1. amorphous Se0.38As0.36Te0.2Ge0.06: ML-DFT-HSE06 (remark: a learned potential made the glass) predicted Eg (without band tails) 1.85 eV
2. amorphous silicon yttrium tantalum scandium oxynitride (Si0.56Y0.3Ta0.11Sc0.03O1.47N0.28): ML-DFT-r2SCAN (remark: a learned potential made the glass) predicted band gap including tail states 3.45 eV
3. amorphous Si47Mg29Y24 oxide: ML-DFT-HSE06 (remark: a learned potential made the glass) predicted band gap including tail states 5.58 eV
4. amorphous Si0.7Y0.22Al0.08O1.85: ML-DFT-HSE06 (remark: a learned potential made the glass) predicted band gap including tail states 5.88 eV
5. amorphous Mg0.49Al0.4Si0.11O1.31: ML-DFT-r2SCAN (remark: a learned potential made the glass) predicted band gap including tail states 3.80 eV
6. amorphous Si0.47Y0.39Al0.14O1.73: ML-DFT-HSE06 (remark: a learned potential made the glass) predicted band gap including tail states 5.70 eV
7. amorphous Ta53Al24Si23 oxide: ML-DFT-HSE06 (remark: a learned potential made the glass) predicted band gap including tail states 4.82 eV
8. amorphous Ge0.38S0.38Se0.24: ML-r²SCAN+D3 (remark: a learned potential made the glass) predicted Eg (without band tails) 1.90 eV
9. amorphous Se0.53Ge0.34Te0.13: ML-DFT-HSE06 (remark: a learned potential made the glass) predicted Eg (without band tails) 1.87 eV
10. amorphous S0.67Si0.33: ML-DFT-HSE06 (remark: a learned potential made the glass) predicted Eg (without band tails) 3.84 eV
11. amorphous Se0.62Si0.19Te0.19: ML-r²SCAN+D3 (remark: a learned potential made the glass) predicted Eg (without band tails) 1.56 eV
12. amorphous Ta64Si31Ti5 oxynitride with 17% N: ML-DFT-r2SCAN (remark: a learned potential made the glass) predicted band gap including tail states 2.73 eV